Estimated by a model fitted to DFT

enargite Cu$_3$AsS$_4$(010)/orthorhombic LaOS(110) interface by surrogate r2SCAN+rVV10 -> separation work 0.81 J m⁻²
tetragonal ZrSiSe(001)/orthorhombic NbB(001) interface by surrogate r2SCAN+rVV10 -> separation work 1.39 J m⁻²
Fd-3m MgCu2(100) on Pm-3m SrTl(111) by surrogate r2SCAN+rVV10 -> separation work 1.84 J m⁻²
hexagonal Ru(0001)/monoclinic Nb$_6$C$_5$(11$\bar{1}$) interface by surrogate r2SCAN+rVV10 -> separation work 4.09 J m⁻²
Pt(001)/WB(112) by surrogate r2SCAN+rVV10 (remark: this method has passed no lab check, and failed one on pairs that react) -> ideal work of separation (W$_{sep}$) 4.62 J m⁻²
cubic VH$_2$(110)/CrB-type TaB(010) interface by surrogate r2SCAN+rVV10 -> separation work 3.93 J m⁻²
kesterite Cu$_2$ZnGeTe$_4$(100)/defect chalcopyrite ZnIn$_2$Se$_4$(100) interface by surrogate r2SCAN+rVV10 -> separation work 1.02 J m⁻²
rutile IrO$_2$(100)/cementite-type Cr$_3$C(010) interface by surrogate r2SCAN+rVV10 -> separation work 6.1 J m⁻²